Estimates, from a fitted model

For each compound: ML-estimated thermal conductivity [W m⁻¹ K⁻¹]; ML-estimated θ_D [K]; ML-estimated shear modulus [gigapascals]; ML-estimated polycrystalline Young's modulus [gigapascals]; ML-estimated bulk modulus [gigapascals]
SiTeO is 4.4 200 12.8 30 17.5
strontium silver sulfide SrAg2S2 is 1.1 230 24.2 63 57
europium(III) bromide (EuBr3) is 1.1 150 11.0 29 23.8
Si3Bi4Pd is 5.2 180 21.6 57 58
Be3Si1.99Te0.01 is 25 830 87 200 104
SbTiRh is 14 330 58 150 139
Sc2Si2Se7 is 2.2 230 19.6 51 36.4
Sr4Ga2Te5S2 (P4/mbm, no. 127) is 0.72 200 19.3 48 34.5
CdSnAs1.96Sb0.04 is 5.0 230 24.7 62 58
ruthenium zinc boride Ru6.92Zn0.08B3 is 14 460 113 310 315
Sc0.97Yb0.03BO3 is 19 690 80 210 168
C0.98N0.02 is 460 1500 241 536 243
K-Sc-In compound KScIn is 2.0 210 14.6 37 28.1
cadmium magnesium oxide Cd1.88Mg0.12O is 1.9 220 24.0 64 82
Bi2Br3Cs3I6 is 0.20 110 6.8 17 12.3
vanadium tin arsenide VSnAs is 4.1 290 44.8 120 96